Cs5Tl3Ni8Cr12O48 [P1]; ML-r2SCAN+U; Young's modulus: 57 GPa
NpBr3ClF [Pnnm]; ML-r2SCAN+rVV10; magnetisation: 0.049 T
Zr4Ge3S2N8 [Pbam]; ML-r²SCAN; ionic permittivity: 14.4
Ta4SbSe [R-3m]; ML-r2SCAN+rVV10; longitudinal sound speed: 3.26 km/s